Machine-learning estimates, not calculations

estimated HSE06 predicts that N on B's site next to Ti on B's site in h-BN (P63/mmc) (remark: shallow levels aren't counted) has a transition level above valence band (0/-1) of 4.01 eV.
estimated HSE06 gives S on O's site next to Y on Ti's site in anatase TiO2 (I41/amd) (remark: shallow levels aren't counted) a transition level above valence band (+1/-1) of 2.34 eV.
surrogate HSE06 gives Te on O's site next to interstitial Cr in monoclinic HfO2 (P21/c) a binding energy (positive if they attract) (Te_O(0) + Cr_i(+2) → Te_O–Cr_i(+2)) of 0.77 eV.
surrogate HSE06 predicts that the Al-Al pair (Al_C–Al_Si) in 4H-SiC (P6_3mc, #186) has a binding energy (positive if they attract) (Al_C(+2) + Al_Si(-1) → Al_C–Al_Si(+1)) of 1.54 eV.
estimated HSE06 predicts that the Mn-N pair (Mn_La–N_O) in rhombohedral perovskite AlLaO3 has a binding energy (positive if they attract) (Fermi level at the valence band's top) of 0.26 eV.
surrogate HSE06 gives a substitutional Pt dopant neighboring the vanadium interstitial in diamond cubic Si (Fd-3m, #227) (remark: shallow levels aren't counted) a transition level above valence band (+1/0) of 0.62 eV.
ML-estimated HSE06 gives the K-Li pair (K_i–Li_i) in zinc-blende BAs a binding energy (positive if they attract) (K_i(+1) + Li_i(+1) → K_i–Li_i(+2)) of -0.22 eV.
ML-estimated HSE06 predicts that the Li-W pair (Li_Sr–W_Ti) in antiferrodistortive TiSrO3 has a binding energy (positive if they attract) (Fermi level at mid-gap) of 0.15 eV.
ML-estimated HSE06 gives the Co-Na pair (Co_i–Na_i) in α-Al2O3 a binding energy (positive if they attract) (Co_i(0) + Na_i(+1) → Co_i–Na_i(+1)) of 0.37 eV.
ML-predicted HSE06 predicts that the Ta-vacancy pair (Ta_In–V_As) in CuAu-type In0.5Ga0.5As (an ordered alloy) has a binding energy (positive if they attract) (between neutral defects) of 0.35 eV.
estimated HSE06 gives Mg on In's site next to Na on In's site in bixbyite In2O3 (Ia-3) (remark: shallow levels aren't counted) a transition level above valence band (-2/-3) of 1.94 eV.
ML-predicted HSE06 gives Y on Ga's site next to interstitial H in zinc-blende GaAs (F-43m) a binding energy (positive if they attract) (between neutral defects) of 0.3 eV.
ML-HSE06 gives the Mo-O pair (Mo_Ga–O_i) in monoclinic Ga2O3 (remark: shallow levels aren't counted) a transition level above valence band (+2/+1) of 1.36 eV.
ML-HSE06 gives the As-Na pair (As_Ge–Na_i) in diamond-cubic Ge (Fd-3m, #227) a binding energy (positive if they attract) (between neutral defects) of 0.11 eV.
ML-HSE06 gives the Br-Ni pair (Br_S–Ni_i) in molybdenite (MoS2) (P6_3/mmc, #194) (remark: shallow levels aren't counted) a transition level above valence band (+2/+1) of 0.27 eV.
estimated r2SCAN predicts that vacancy-mediated Zn diffusion on the Zr sublattice in rock-salt ZrN (Fm-3m, #225) has a migration barrier of 3.42 eV.
estimated HSE06 gives interstitial Br diffusion in zinc-blende CdTe (F-43m, #216) (q=+3) a migration barrier of 1.32 eV.
ML-predicted HSE06 gives the F-Te pair (F_N–Te_N) in alpha-GaN a binding energy (positive if they attract) (F_N(+2) + Te_N(+1) → F_N–Te_N(+3)) of -0.56 eV.
surrogate HSE06 predicts that the Sc-W pair (Sc_Hf–W_Hf) in monoclinic ordered Hf0.5Zr0.5O2 (Pc, #7) (an ordered alloy) (remark: shallow levels aren't counted) has a transition level above valence band (-2/-4) of 5.11 eV.
surrogate HSE06 gives the Ag-Ag pair (Ag_Cu–Ag_Cu) in cuprite (Cu2O) (remark: shallow levels aren't counted) a transition level above valence band (+1/0) of 0.24 eV.
estimated HSE06 predicts that I on O's site next to N on O's site in MgO (Fm-3m) has a binding energy (positive if they attract) (I_O(+1) + N_O(-1) → I_O–N_O(0)) of 0.6 eV.
ML-HSE06 predicts that the W-W pair (W_Ga–W_Ga) in zinc-blende GaSb (F-43m, #216) (remark: shallow levels aren't counted) has a transition level above valence band (+2/+1) of 0.25 eV.
ML-predicted r2SCAN gives interstitial Sb diffusion in β-Si3N4 (P6_3/m, #176) (q=+1) a migration barrier of 0.08 eV.
surrogate HSE06 predicts that the Cl-K pair (Cl_O–K_i) in zircon-type HfSiO4 has a binding energy (positive if they attract) (Cl_O(-1) + K_i(-1) → Cl_O–K_i(-2)) of 0.5 eV.
estimated HSE06 predicts that the Fe-P pair (Fe_Ge–P_O) in rutile GeO2 (remark: shallow levels aren't counted) has a transition level above valence band (+2/0) of 1.78 eV.
surrogate HSE06 gives the Si-C pair (Si_C–C_i) in cubic C (Fd-3m, #227) (remark: shallow levels aren't counted) a transition level below conduction band (-1/-2) of 0.71 eV.
ML-estimated HSE06 predicts that the Mg-Na pair (Mg_Si–Na_i) in alpha-quartz SiO2 (P3_221, #154) (remark: shallow levels aren't counted) has a transition level above valence band (+2/+1) of 0.28 eV.
ML-HSE06 predicts that Cl on N's site next to Sn on Al's site in wurtzite AlN (P63mc) has a binding energy (positive if they attract) (Cl_N(+1) + Sn_Al(-1) → Cl_N–Sn_Al(0)) of 1.79 eV.
estimated HSE06 gives interstitial Pd diffusion in tetragonal SnO (P4/nmm, #129) (q=+3) a migration barrier of 0.95 eV.
ML-predicted HSE06 predicts that the Ag-N pair (Ag_In–N_P) in zinc-blende InP has a binding energy (positive if they attract) (between neutral defects) of 0.23 eV.
ML-estimated HSE06 gives the Hf-Co pair (Hf_Zn–Co_i) in wurtzite ZnO (P6_3mc, #186) (remark: shallow levels aren't counted) a transition level above valence band (+3/+1) of 2.32 eV.
estimated HSE06 predicts that the Mo-W pair (Mo_Zr–W_Zr) in baddeleyite (ZrO2) has a binding energy (positive if they attract) (Fermi level at mid-gap) of -0.25 eV.